Predictions of a model fitted to DFT (not calculations):

When a La(Mg) center in WMg3N4 in Pmn2_1, no. 31 is calculated with ML-HSE06 (remark: further charges may be stable), the transition level above valence band (+1/0) is 3.86 eV. We ran ML-HSE06 on V on Zn's site in Zn2SiO4 in I-42d (remark: further charges may be stable) and found that its transition level above valence band (+1/0) is 3.73 eV. We ran ML-DD-RSH-CAM on a Ti(Al) center in silver aluminium diselenide in I-42d, no. 122 (remark: further charges may be stable) and found that its transition level above valence band (+1/0) is 0.80 eV. When N vacancy in BaSi2O2N2 in Pbcn is calculated with ML-r2SCAN with HSE06 band edges (remark: further charges may be stable), the transition level above valence band (+1/0) is 3.34 eV. When a C(S) center in CdSb2Se2S2 in R-3m, no. 166 is calculated with ML-HSE06 (remark: further charges may be stable), the transition level above valence band (+1/0) is 0.18 eV. When a Si(Ga) center in GaInTe3 in Cc, no. 9 is calculated with ML-HSE06 (remark: further charges may be stable), the transition level above valence band (+1/0) is 1.22 eV. When a Ti(Ga) center in Ga2Ba3F12 in Pnnm, no. 58 is calculated with ML-HSE06 (remark: further charges may be stable), the transition level above valence band (+1/0) is 4.50 eV. When a Co(Ni) center in nickel(IV) oxide in P-3m1, no. 164 is calculated with ML-HSE06 (remark: further charges may be stable), the transition level above valence band (+1/0) is 0.53 eV.